ML estimates for possibly hypothetical materials

* AgTaO3/LaAl0.75Y0.25O3 heterojunction, coherently strained to (001)-oriented KTa0.5Sb0.5O3: an ML model of a dielectric-dependent hybrid + SOC (remark: this method failed a lab check) valence-band offset (AgTaO3 minus LaAl0.75Y0.25O3) 0.59 eV
* Mo (110)/CaF2 (110): ML-r2SCAN+rVV10 (remark: this method failed a lab check) W_sep 0.65 J m-2
* film of P-3m1 MgCl2 (0001) on P-3m1 CaMg2As2 (0001): ML-r2SCAN+rVV10 with HSE06 band edges valence-band offset (MgCl2 minus CaMg2As2) -5.71 eV
* tetragonal Sr2Ta8O11 (space group No. 139): ML-DFT-r2SCAN intraband plasma frequency 2.74 eV